Machine-learning estimates, not calculations

ML-r2SCAN+rVV10 run on rhombohedral magnesium carbonate (10-14) on top of tetragonal magnesium fluoride (110) finished: W_sep = 0.53 J/m2
ML-r2SCAN+rVV10 run on cubic lead(111) on top of rhombohedral thallium bismuth telluride (0001) (remark: this method failed a lab check: work of separation) finished: W_sep = 0.41 J/m2
ML-r2SCAN+rVV10 run on orthorhombic CaTi2O4(010) on top of cubic cuprous oxide (111) (remark: this method failed a lab check: work of separation) finished: W_sep = 2.46 J/m2
ML-r2SCAN+rVV10 run on hexagonal LiPd(0001) on top of rhombohedral zinc metatitanate (10-14) (remark: this method failed a lab check: work of separation) finished: W_sep = 2.07 J/m2
ML-r2SCAN+rVV10 run on rhombohedral Zr3O(0001) on top of hexagonal Mn5Ge3(10-10) finished: W_sep = 3.4 J/m2
ML-r2SCAN+rVV10 run on hexagonal lanthanum(0001) on top of cubic sodium iodide (100) (remark: this method failed a lab check: work of separation) finished: W_sep = 0.45 J/m2
ML-r2SCAN+rVV10 run on cubic LiTl(100) on top of cubic scandium monosulfide (100) finished: W_sep = 0.75 J/m2
ML-r2SCAN+rVV10 run on Fm-3m Al(100) on I41/amd YPO4(110) (remark: this method failed a lab check: work of separation) finished: W_sep = 0.58 J/m2
ML-r2SCAN+rVV10 run on tetragonal tungsten monoboride (001) on top of titanium disilicide (010) (Cmcm) finished: W_sep = 4.14 J/m2
ML-r2SCAN+rVV10 run on P6/mmm YCu5(11-21) on P-62m CaAgAs(10-10) (remark: this method failed a lab check: work of separation) finished: W_sep = 2.22 J/m2
ML-r2SCAN+rVV10 run on orthorhombic Ba3GeO(010) on top of trigonal samarium oxysulfide (01-11) finished: W_sep = 0.98 J/m2
ML-r2SCAN+rVV10 run on cubic SrPd2(100) on top of cubic lithium chloride (100) (remark: this method failed a lab check: work of separation) finished: W_sep = 0.52 J/m2
ML-r2SCAN+rVV10 run on strontium(001)/cobalt disilicide (111) (fluorite structure) (remark: this method has passed no lab check, and failed one on pairs that react) finished: W_sep = 2.04 J/m2
ML-r2SCAN+rVV10 run on cubic calcium telluride (100) on top of tetragonal scandium phosphate (110) finished: W_sep = 0.42 J/m2
ML-r2SCAN+rVV10 run on cubic PdCu3(100) on top of monoclinic bismuth tetratitanate (100) (remark: this method failed a lab check: work of separation) finished: W_sep = 0.69 J/m2
ML-r2SCAN+rVV10 run on hexagonal Ru2B3(10-11) on top of orthorhombic platinum silicide (011) finished: W_sep = 3.06 J/m2
ML-r2SCAN+rVV10 run on cubic LaPb3(100) on top of orthorhombic nickel monosilicide (001) finished: W_sep = 2.1 J/m2
ML-r2SCAN+rVV10 run on cubic HoMg(100) on top of orthorhombic dinickel germanide (100) finished: W_sep = 3.48 J/m2
ML-r2SCAN+rVV10 run on orthorhombic yttrium orthoaluminate (100) on top of orthorhombic yttrium fluoride (010) finished: W_sep = 1.46 J/m2
ML-r2SCAN+rVV10 run on nickel(001)/Ti-terminated titanium aluminum carbide 312 (0001) (312 MAX structure) (remark: this method has passed no lab check, and failed one on pairs that react) finished: W_sep = 5.29 J/m2
ML-r2SCAN+rVV10 run on tetragonal Zr2Ni(101) on top of tetragonal BaNb4O6(001) finished: W_sep = 2.56 J/m2
ML-r2SCAN+rVV10 run on cubic niobium carbide (100) on top of hexagonal PtSn(10-11) finished: W_sep = 2.15 J/m2
ML-r2SCAN+rVV10 run on CuZn(110) on TiC(001) (rock salt structure) (remark: this method has passed no lab check, and failed one on pairs that react) finished: W_sep = 2.26 J/m2
ML-r2SCAN+rVV10 run on cubic lanthanum monoselenide (100) on top of cubic tetracalcium trialuminate (100) (remark: this method failed a lab check: work of separation) finished: W_sep = 1.19 J/m2
ML-r2SCAN+rVV10 run on hexagonal rhodium monotelluride (10-11) on top of tetragonal zirconium trialuminide (101) finished: W_sep = 3.29 J/m2
ML-r2SCAN+rVV10 run on Al(111) on Y2SiO5(−111) (X2 oxyorthosilicate structure) (remark: this method failed a lab check: a work of adhesion's change between two substrates) finished: W_sep = 1.15 J/m2
ML-r2SCAN+rVV10 run on tetragonal Hf5Te4(110) on top of cubic lithium iodide (100) (remark: this method failed a lab check: work of separation) finished: W_sep = 0.4 J/m2
ML-r2SCAN+rVV10 run on Pm-3m Na3OCl(100) on Fd-3m Si(100) finished: W_sep = 1.75 J/m2
ML-r2SCAN+rVV10 run on tetragonal zirconium silicon selenide (001) on top of tetragonal Zr2Ni(101) finished: W_sep = 1.81 J/m2
ML-r2SCAN+rVV10 run on tetragonal dimolybdenum nitride (001) on top of orthorhombic Sr3P4(100) (remark: this method failed a lab check: work of separation) finished: W_sep = 2.59 J/m2
ML-r2SCAN+rVV10 run on niobium(110)/yttrium disilicate (111) (thortveitite structure) (remark: this method failed a lab check: a work of adhesion's change between two substrates) finished: W_sep = 1.46 J/m2
ML-r2SCAN+rVV10 run on monoclinic Cu6Sn5(001) on top of cubic gold(110) finished: W_sep = 2.32 J/m2